Task: estimate the ML-r2SCAN+rVV10 and r2SCAN result for La2Te2O [Cmc21].
Answer: hole Fröhlich parameter α_h 1.6